Values estimated by a neural network.

InZnAu (R-3m)
functional: ML-DFT-r2SCAN
bulk modulus: 81 GPa

Al₃Se₄ (R-3m)
functional: ML-r²SCAN+rVV10
bulk modulus: 40.9 GPa